Crystal, Symmetry, System, Method, Remark, Result
In₀.₄₃₇₅Ga₀.₅₆₂₅As/In₀.₁₂₅Al₀.₈₇₅As₀.₆₈₇₅Sb₀.₃₁₂₅ interface on InP(001), -, -, ML-HSE06 + SOC, this method failed a lab check, electron barrier from the first layer into the second 0.87 eV
KCl·H₂S, Cmcm, F incorporated on the S sublattice, ML-DD-RSH-CAM, further charges may be stable, transition level above valence band (+1/0) 4.08 eV
Ni₃W₂S₂, R3̄m, "(Ni_W + W_Ni) defect complex, charge: 0", ML-r2SCAN, -, energy to exchange two nearby atoms 2.56 eV
Rb2TiAs2, Ibam, -, ML-HSE06, -, predicted band gap 0.94 eV
K₂NaHf₃F₁₅, P2/m, "(111̄) face, from the bulk band edges", ML-r2SCAN, -, ionization energy 9.42 eV
TeMoW₃S₃O₁₂, R3m, -, ML-r2SCAN, -, mean electron effective mass 2.21 m_e
CaMgAg4In2, R-3m, -, ML-r2SCAN, -, predicted band gap 0.00 eV
Mg₂BaTe₃, Cc, K incorporated on the Ba sublattice, ML-r2SCAN+rVV10 with HSE06 band edges, further charges may be stable, transition level above valence band (0/-1) 0.42 eV
InSc–a-HfSiO₄ interface, -, -, ML-r2SCAN, a learned potential made the glass; this method failed a lab check, effective work function 3.76 eV
Ba₃S₄, P4₂/mbc, "(110) face, from the bulk band edges", ML-HSE06, -, ionization energy 4.58 eV
Ba₁₀La₃Tl₆Cu₂Ni₄, C2/m, -, ML-r2SCAN, -, formation energy -0.27 eV/atom
Al₂PtSi, Pmm2, -, ML-r2SCAN, -, plasma frequency 5.85 eV